Estimates, from a fitted model

The ML-estimated volume resistivity of CuMg has a value of 3.1 μΩ cm.